Surrogate-model predictions

monoclinic ZrO2 in P21/c, Ca occupying one Zr site and one B atom in place of a host Zr atom side by side by surrogate HSE06 (remark: shallow levels aren't counted) => transition level above valence band (0/-1) 1.01 eV
4H-SiC, Al on C's site next to P on Si's site by surrogate HSE06 (remark: shallow levels aren't counted) => thermodynamic charge transition level (+1/0) from the valence band 0.9 eV
HfO2 in Pca21, one Re atom in place of a host Hf atom next to a single Ta atom replacing Hf by ML-HSE06 (remark: shallow levels aren't counted) => +4/+3 level relative to the VBM 2.11 eV